Learned estimates of DFT results for possibly hypothetical materials (not calculations):

compound & space group & system & method & remark & result \\
\hline
Cu$_{10}$Si$_2$B$_3$AsAu$_4$ & Amm2, no. 38 & - & ML-r2SCAN & - & bulk modulus B$_0$ 146 GPa \\
Co$_4$Fe$_7$Ti$_6$N$_3$ (100) & Cmmm, no. 65 & - & ML-r2SCAN & - & WF 4.15 eV \\
LiScSiSn$_4$Pb & P4$_2$/mnm, no. 136 & - & ML-r2SCAN+rVV10 & - & ω$_p$ 4.98 eV \\
Ti$_7$Ca$_2$O$_{16}$ & R$\bar{3}$, no. 148 & Ca vacancy diffusion, ion charge: 2, path: the easiest & ML-HSE06 on a learned potential's paths & - & migration energy barrier 1.16 eV \\
Al$_{41.9}$O$_{48.8}$N$_{9.3}$ glass & - & - & ML-r2SCAN+rVV10 & a learned potential made the glass & E$_{form}$ -2.89 eV per atom \\
C26H26Cd2N4O10 & P-1 & - & ML-r2SCAN+rVV10 & - & effective mass of holes 12.5 m0 \\
Cu6In5AlO12 & P-31m & - & ML-r2SCAN+U & - & electron effective mass 0.47 m0 \\
Pt$_3$Sn (111) on top of polar orthorhombic hafnia-type ZrO$_2$ (100) & - & - & ML-r2SCAN+rVV10 with HSE06 band edges & - & n-type Schottky barrier 1.85 eV \\
two-layer Bi$_2$Te$_2$Se & - & - & ML-r2SCAN+rVV10 & this method failed a lab check & reversible work of separation per unit interface area 0.294 J/m² \\
HgAg$_2$GeOS$_3$ & I2$_1$2$_1$2$_1$, no. 24 & - & ML-r2SCAN & - & formation enthalpy -0.42 eV per atom \\
ZrGe/BeTe (110) & - & - & ML-r2SCAN & - & γ$_{int}$ 0.55 J/m² \\
Sn$_2$Mo & Fddd, no. 70 & Sn vacancy diffusion, path: the easiest & ML-r2SCAN on a learned potential's paths & - & migration energy barrier 0.50 eV \\
TiNi$_2$Sb & Pmm2, no. 25 & - & ML-r2SCAN+rVV10 & - & bulk modulus B$_0$ 166 GPa \\
ZnWO3 & R-3 & - & ML-r2SCAN+U & - & electron effective mass 2.9 m0 \\
ordered K$_{0.5}$Na$_{0.5}$TlCl$_2$ & P$\bar{1}$, no. 2 & - & ML-r2SCAN+rVV10 & - & bulk modulus B$_0$ 20.9 GPa \\
SnBa$_2$SbN (02$\bar{2}$1) & R3m, no. 160 & - & ML-r2SCAN & - & γ$_{surf}$ 0.49 J/m² \\
Sc$_3$CuO$_8$ (001) & P2$_1$/m, no. 11 & - & ML-r2SCAN+U+rVV10 & - & γ$_{surf}$ 0.81 J/m² \\
ZnFeO$_3$ & Pbcm, no. 57 & - & ML-r2SCAN & - & optical permittivity ε$_{opt}$ 10.3 \\
ordered Sc$_2$In$_{0.6}$Ga$_{0.4}$Se & P$\bar{4}$, no. 81 & - & ML-r2SCAN+rVV10 & - & elastic shear modulus 42.8 GPa \\
Zn4GePbSe8 & R3 & - & ML-r2SCAN+rVV10 & - & electron effective mass 0.215 m0 \\
K(110) on KBr(110) (rock salt structure) & - & - & ML-r2SCAN+rVV10 with HSE06 band edges & - & n-type Schottky barrier 0.64 eV \\
Zn2Si2As3P & C2 & (001) surface, from the bulk band edges & ML-r2SCAN+rVV10 & - & IP 4.94 eV \\
Gd$_4$O$_4$Se$_3$ (110) & Amm2, no. 38 & from the bulk band edges & ML-r2SCAN & - & IP 4.88 eV \\
Hf5NbFe5Ge6 & P3m1 & - & ML-PBEsol & - & bulk modulus B$_0$ 178 GPa \\
SiO$_2$/HfO$_2$ (amorphous, oxide dipole layer with W/Y = 75/25) & - & - & ML-r2SCAN & a learned potential made the glass; this method failed a lab check; the HfO2 is largely crystalline & ΔV$_T$ -0.220 V \\
ZnGaW2O8 & P-1 & - & ML-r2SCAN+U & - & electron effective mass 4.2 m0 \\
Cu2Mg3Si4O14 & C2/c & (10-1) surface & ML-r2SCAN & - & IP 7.15 eV \\
La$_{20.6}$Si$_{14}$Ti$_{2.2}$O$_{63.2}$ glass & - & - & ML-r2SCAN & a learned potential made the glass & E$_{form}$ -3.44 eV per atom \\
SiO$_2$/HfO$_2$ (amorphous, oxide dipole layer with Nb/Ti = 75/25) & - & - & ML-r2SCAN & a learned potential made the glass; this method failed a lab check; the HfO2 is largely crystalline & ΔV$_T$ -0.199 V \\
C$_4$H$_2$N$_4$S$_4$ & C2/c, no. 15 & - & ML-r2SCAN and r2SCAN+rVV10 & - & optical permittivity ε$_{opt}$ 3.94 \\
hafnium-arsenic-selenium glass (37 at.% Hf, 8 at.% As and 55 at.% Se) & - & - & ML-r2SCAN with HSE06's shift & a learned potential made the glass; this method failed a lab check & predicted Tauc bandgap E$_g$ 2.25 eV \\
Al$_3$CaSi & I4mm, no. 107 & - & ML-r2SCAN, quasi-harmonic to first order & - & r²SCAN orientation-averaged coefficient of linear thermal expansion at 300 K 16.4 ppm/K \\